Estimated by a model fitted to DFT

| formula | space group | case | theory | migration barrier [eV] |
|---|---|---|---|---|
| Si | Fd-3m | interstitial Hf with charge +2, diamond-cubic | ML-predicted r2SCAN | 1.87 |